Estimates, from a fitted model

Each compound, then its ML-estimated dielectric constant
LiTaZnO4 (P4_322): 14.2
TmHSeO5: 9.6
CaCoO2: 13.7
Ba3SmNb3O12: 43.3
CsMn2P3O10: 7.4
NaSrPO4: 10.1
Ni2B6TePd3O16: 7.8
BeMnO2: 11.5
Gd2Cd2O5: 16.0
Sr7Cd5P8: 16.5
Hg2Te: 27.3
Zr0.4Ti0.6O2: 46.0
DyHfPO6 (Pnma): 12.4
Hg0.96Cd0.04Br: 15.8
BaW0.95Mo0.05O4 (I4_1/a): 8.9
CaGe0.56Si0.44O3: 11.8